None of the values below was calculated or measured; each is a machine-learned estimate of what the named method would yield. Some random noise has been added.

Note that the surrogate hybrid DFT (HSE06) binding energy (positive if they attract) (between neutral defects) for Ca on Si's site next to interstitial Fe in diamond cubic Si (Fd-3m) is 2.0 eV.
For the binding energy (positive if they attract) (between neutral defects) of N on Ge's site next to interstitial Li in diamond-cubic Ge (Fd-3m), surrogate hybrid DFT (HSE06) yields about 1.0 eV.
The surrogate hybrid DFT (HSE06) prediction for the sequential binding energy (energy with which the preformed neutral cluster holds one further neutral interstitial) of an interstitial hydrogen atom held at a vacancy decorated with one Zn on adjacent substitutional sites in diamond-cubic Ge (Fd-3m) is 2.0 eV.
Result for Fe on Ge's site next to interstitial Na in diamond-cubic Ge (Fd-3m), surrogate hybrid DFT (HSE06) level, complex binding energy for neutral defects (energy cost of separating the pair): 1.1 eV.
In the surrogate hybrid DFT (HSE06) description of the complex formed when the niobium interstitial joins the vacancy-centred Te2V cluster in α-Ge (remark: all defects neutral), the binding energy of the added interstitial is 2.11 eV.
Question: For Sr on Si's site next to interstitial Co in zinc-blende SiGe (F-43m, an ordered alloy), what is the binding energy E_b (energy released on pairing) for neutral defects in surrogate hybrid DFT (HSE06)? Answer: 2.0 eV.
Density functional theory with surrogate hybrid DFT (HSE06) puts the binding energy (positive if they attract) (between neutral defects) for Be on Si's site next to Li on Ge's site in zinc-blende SiGe (F-43m, an ordered alloy) at about 1.4 eV.
Going by surrogate hybrid DFT (HSE06), the association energy (neutral defects, positive = bound) for the Na-Ag pair (Na_i–Ag_i) in Ge should be 0.99 eV.
